Rough figures, taken from calculations and perturbed at random.

For the electron barrier from the first layer into the second for the GaSb/AlAsSb (Sb content 87.5%) interface on a (110) InAs substrate, the approximate HSE06+SOC value is 0.36 eV.
Turning to the InAlAs (In content 93.75%)/InP interface on a (001) InAs substrate, the approximate HSE06+SOC electron barrier from the first layer into the second amounts to 0.55 eV.
Approximate HSE06+SOC puts the electron barrier from the first layer into the second for AlAs0.1875Sb0.8125/In0.9375Ga0.0625As on InAs(001) at -1.2 eV.
The electron barrier from the first layer into the second that approximate dielectric-dependent hybrid+SOC assigns to the BaZrO$_3$/BaSnO$_3$ interface on a (001) BaZrO$_3$ substrate (remark: this method failed a lab check: barrier for electrons) is -2.72 eV.
